Machine-learning estimates, not calculations

crystal; method; remark; work of interfacial separation [J/m²]
body-centered cubic Li(100) grown on cubic KBr(100); estimated r²SCAN+rVV10; this method failed a lab check: work of separation; 0.22